formula; space group; theory; result
La3Ni2Pt2In4; Immm; ML-r2SCAN meta-GGA; absorption cross section per unit volume of a small sphere in water from 400 to 700 nm 16.5 μm²/μm³
Si10H8CdCl4N2; P21/c; ML-r2SCAN+rVV10 shifted to the HSE06 gap; static refractive index n(0) 2.13
NiMgO2; Pm; ML-r2SCAN+U; elastic stiffness constant C44 105.4 GPa
BiSn2Ga2; P4/mbm; ML-r2SCAN+rVV10; imaginary relative permittivity (2nk) at 633 nm 25.8
NbLi3F9; Cc; ML-r2SCAN shifted to the HSE06 gap; RI at 589 nm 1.58
Cu4Ca3Ba2Er2O12; I4/mmm; ML-r2SCAN meta-GGA; bulk/shear modulus ratio 1.88
Sc2CaSrO5; P212121; ML-r2SCAN shifted to the HSE06 gap; long-wavelength birefringence 0.0243
LiRbKCsH4; Cmcm; ML-r2SCAN meta-GGA; hole mass parallel to the c-axis 2.08 m_e